Estimated by a model fitted to DFT

{"formula": "rutile TiO2", "case": "C on Ti's site next to P on O's site", "xc": "surrogate HSE06", "remark": "shallow levels aren't counted", "+7/+5 transition level relative to the CBM (downward) [eV]": 2.25}
{"formula": "wurtzite AlN", "sg": "P63mc", "case": "complex of an Y_Al substitution and an extra, interstitial Cr atom", "xc": "ML-predicted HSE06", "complex binding energy for total charge -1 [eV]": 0.72}
{"formula": "4H-SiC", "sg": "P6_3mc", "case": "vacant carbon site adjacent to interstitial vanadium", "xc": "ML-predicted HSE06 hybrid DFT", "remark": "shallow levels aren't counted", "ε(+/0) − Ev [eV]": 1.85}
{"formula": "monoclinic HfO2", "case": "single Li interstitial and an extra Co atom between lattice sites side by side", "xc": "ML-estimated HSE06", "binding energy of the complex formed via Co_i(+3) + Li_i(+1) → Co_i–Li_i(+4) [eV]": -0.42}